Estimated by a model fitted to DFT

Formula	Theory	Remark	Work of separation [J/m^2]
tetragonal TiAl(001) on top of fcc Cu(110)	surrogate r2SCAN+rVV10	-	4.06
R-3c NdAlO3(10-14) on F-43m BeSe(110)	surrogate r2SCAN+rVV10	-	1.09
hexagonal Mo2GaC(0001) on top of orthorhombic PtSi(101)	surrogate r2SCAN+rVV10	-	4.32
trigonal SiTe2(01-11) on top of rhombohedral Bi4Se3(0001)	surrogate r2SCAN+rVV10	-	0.26
hexagonal MgB2(10-10) on top of rhombohedral InSe(0001)	surrogate r2SCAN+rVV10	this method failed a lab check: work of separation	0.82
Mn5Si3-type Y5Si3(0001) on top of cubic Mg2Sn(111)	surrogate r2SCAN+rVV10	this method failed a lab check: work of separation	2.14
cubic InP(110) on top of rhombohedral RbLuSe2(10-14)	surrogate r2SCAN+rVV10	-	0.61
hexagonal Ti2AlC(0001) on top of β-BeO2H2(101)	surrogate r2SCAN+rVV10	this method failed a lab check: work of separation	1.7
Fm-3m BaS(100) on R-3m NaScO2(0001)	surrogate r2SCAN+rVV10	-	0.57
hexagonal Ru(10-11) on top of orthorhombic IrGe(001)	surrogate r2SCAN+rVV10	-	3.93
face-centered cubic Al(100) on top of cubic ZrN(100)	surrogate r2SCAN+rVV10	-	1.7
A15 Nb3Te(110) on top of hexagonal Ti2GaC(0001)	surrogate r2SCAN+rVV10	-	3.94
face-centered cubic Au(110) on top of orthorhombic YCuS2(100)	surrogate r2SCAN+rVV10	this method failed a lab check: work of separation	1.05
VSi2(0001) (C40 structure)–Hf(0001) interface	surrogate r2SCAN+rVV10	this method has passed no lab check, and failed one on pairs that react	4.41
Fm-3m PaN(100) on P-3m1 Rb2PtC2(10-10)	surrogate r2SCAN+rVV10	this method failed a lab check: work of separation	0.45
I4/m Ti5Te4(110) on P-3m1 SrMg2N2(0001)	surrogate r2SCAN+rVV10	this method failed a lab check: work of separation	0.78
hexagonal NiSb(10-10) on top of cubic MgPd(111)	surrogate r2SCAN+rVV10	-	2.14
hexagonal Ti(10-10) on top of low-BaSi2O5(100)	surrogate r2SCAN+rVV10	this method failed a lab check: work of separation	1.15
tetragonal TeO2(100) on top of orthorhombic Si2N2O(110)	surrogate r2SCAN+rVV10	-	1.26
tetragonal TaO2(100) on top of tetragonal NbP(101)	surrogate r2SCAN+rVV10	-	1.45
LaAlO3(11−20) (rhombohedral perovskite structure)–Zn(0001) interface	surrogate r2SCAN+rVV10	this method failed a lab check: a work of adhesion's change between two substrates	0.79
hexagonal TaB2(0001) on top of ε-Ni3N(0001)	surrogate r2SCAN+rVV10	-	5.65
Fm-3m Au(100) on I4/mcm W2B(211)	surrogate r2SCAN+rVV10	-	3.29
orthorhombic Cu3Ge(001) on top of 1T-PtTe2(0001)	surrogate r2SCAN+rVV10	-	1.05
Pm-3m Ti3AlC(111) on Fm-3m CoSi2(111)	surrogate r2SCAN+rVV10	-	3.94
cubic RhSi(110) on top of pyrite CuS2(110)	surrogate r2SCAN+rVV10	-	1.59
CaTiO3(100) (orthorhombic perovskite structure)–Sb(0001) interface	surrogate r2SCAN+rVV10	this method failed a lab check: a work of adhesion's change between two substrates	0.33
cubic ScAuSn(110) on top of tetragonal Na2HgO2(110)	surrogate r2SCAN+rVV10	-	1.65
MoSi2(110) (molybdenum disilicide structure)–La(001) interface	surrogate r2SCAN+rVV10	this method has passed no lab check, and failed one on pairs that react	2.58
hexagonal Co(0001) on top of orthorhombic ZnSiN2(100)	surrogate r2SCAN+rVV10	this method failed a lab check: work of separation	2.51
Pnma SrRuO3(010) on Cmc21 Bi2SiO5(100)	surrogate r2SCAN+rVV10	this method failed a lab check: work of separation	2.11
C-type Lu2Si2O7(010) on top of tetragonal AgInS2(110)	surrogate r2SCAN+rVV10	-	0.95